## CdZn2S3 (space group Cc, No. 9), point defect Li_Zn, at the allowed chemical potentials that minimize its formation energy
ML-r2SCAN with HSE06 band edges results
remark: further charges may be stable
formation energy with Fermi level in mid gap: 0.07 eV

## La3Rh7C2 (space group R-3m, No. 166)
ML-r²SCAN results
bulk modulus: 164 GPa

## triclinic Te3SeO8(001)/cubic CaF2(110) interface
ML-r2SCAN+rVV10 with HSE06 band edges results
valence offset (film less substrate): 2.21 eV

## Fm-3m CsH(110) on P4mm BaTiO3(110), fit 2
ML-r2SCAN+rVV10 with HSE06 band edges results
valence offset (film less substrate): 1.57 eV